RbBr(110) grown on trigonal SiO₂(01-11), coincidence cell 2 by ML-r²SCAN+rVV10 with HSE06 band edges → valence band offset Ev(RbBr) − Ev(SiO₂) 2.41 eV
SnTe(100) grown on PrOBr(001) by ML-r²SCAN+rVV10 with HSE06 band edges (remark: 4f levels left out) → valence band offset Ev(SnTe) − Ev(PrOBr) 3.72 eV
Rb₂S(111) grown on LaGaO₃(110) by ML-r²SCAN+rVV10 with HSE06 band edges → valence band offset Ev(Rb₂S) − Ev(LaGaO₃) 2.75 eV
CdCN₂(01-12) grown on CuAlSe₂(110) by ML-r²SCAN+rVV10 with HSE06 band edges → valence band offset Ev(CdCN₂) − Ev(CuAlSe₂) -1.16 eV
Pnma SrHfO3(001) on P-43m Cu3NbS4(100) by ML-r²SCAN+rVV10 with HSE06 band edges → valence band offset Ev(SrHfO₃) − Ev(Cu₃NbS₄) -1.53 eV
LiBr(100) grown on PdS(101) by ML-r²SCAN+rVV10 with HSE06 band edges → valence band offset Ev(LiBr) − Ev(PdS) -1.48 eV
CaTe(100) grown on AlF₃(01-12) by ML-r²SCAN+rVV10 with HSE06 band edges → valence band offset Ev(CaTe) − Ev(AlF₃) 7.03 eV
CaF₂(110) grown on BeO(11-20) by ML-r²SCAN+rVV10 with HSE06 band edges → valence band offset Ev(CaF₂) − Ev(BeO) -2.13 eV
TaBO₄(100) grown on Si(111) by ML-r²SCAN+rVV10 with HSE06 band edges → valence band offset Ev(TaBO₄) − Ev(Si) -3.94 eV
InN(10-10) grown on HfSiO₄(100) by ML-r²SCAN+rVV10 with HSE06 band edges → valence band offset Ev(InN) − Ev(HfSiO₄) 2.73 eV
cubic PbTiO₃(110) grown on Ca₃AsN(001), coincidence cell 2 by ML-r²SCAN+rVV10 with HSE06 band edges → valence band offset Ev(PbTiO₃) − Ev(Ca₃AsN) -2.46 eV
P63/mmc LiNbO2(0001) on F-43m GaAs(110) by ML-r²SCAN+rVV10 with HSE06 band edges → valence band offset Ev(LiNbO₂) − Ev(GaAs) 1.08 eV
SrCaSi(100) grown on Te(10-10) by ML-r²SCAN+rVV10 with HSE06 band edges → valence band offset Ev(SrCaSi) − Ev(Te) -0.19 eV
CaTiO₃(100) grown on TiO₂(110) (P4₂/mnm), coincidence cell 2 by ML-r²SCAN+rVV10 with HSE06 band edges → valence band offset Ev(CaTiO₃) − Ev(TiO₂) -0.78 eV
AlInAs₂(001) [zincblende (100)] grown on MgSiAs₂(001) by ML-r²SCAN+rVV10 with HSE06 band edges → valence band offset Ev(AlInAs₂) − Ev(MgSiAs₂) 0.10 eV
CaS(100) grown on ZnF₂(101) by ML-r²SCAN+rVV10 with HSE06 band edges → valence band offset Ev(CaS) − Ev(ZnF₂) 3.34 eV
P63/mmc SrAgP(10-12) on Fm-3m YN(100) by ML-r²SCAN+rVV10 with HSE06 band edges → valence band offset Ev(SrAgP) − Ev(YN) 1.18 eV
AlGaAs₂(001) [zincblende (100)] grown on V₂MoO₈(010) by ML-r²SCAN+rVV10 with HSE06 band edges → valence band offset Ev(AlGaAs₂) − Ev(V₂MoO₈) 1.49 eV
Pnma YCuS2(100) on Fm-3m Mg2Si(111) by ML-r²SCAN+rVV10 with HSE06 band edges → valence band offset Ev(YCuS₂) − Ev(Mg₂Si) -1.98 eV
MgTe₂(110) grown on Bi₂O₂Se(101), coincidence cell 2 by ML-r²SCAN+rVV10 with HSE06 band edges → valence band offset Ev(MgTe₂) − Ev(Bi₂O₂Se) 0.59 eV
Fm-3m ZrO2(111) on P-3m1 BaMg2Bi2(10-11) by ML-r²SCAN+rVV10 with HSE06 band edges → valence band offset Ev(ZrO₂) − Ev(BaMg₂Bi₂) -4.64 eV
AgInS₂(110) grown on monoclinic BiVO₄(010) by ML-r²SCAN+rVV10 with HSE06 band edges → valence band offset Ev(AgInS₂) − Ev(BiVO₄) 1.69 eV
InN(11-20) grown on GeF₂(100) by ML-r²SCAN+rVV10 with HSE06 band edges → valence band offset Ev(InN) − Ev(GeF₂) 0.37 eV
SrO(100) grown on ZnTe(100) by ML-r²SCAN+rVV10 with HSE06 band edges → valence band offset Ev(SrO) − Ev(ZnTe) -2.13 eV